# A fitted model's guesses

Compound; Functional; Remark; Formation energy [eV per atom]
Si0.45Ta0.29Al0.21Sr0.05O1.99 glass; ML-DFT (r2SCAN); a learned potential made the glass; -2.99
Sc0.53Si0.39Y0.08O1.695 glass; ML-DFT (r2SCAN); a learned potential made the glass; -3.37